Crystal; Method; Remark; Energy of formation from the elements [eV/atom]
amorphous Hf0.59Ta0.41O1.89N0.21; ML-r2SCAN+rVV10; a learned potential made the glass; -3.2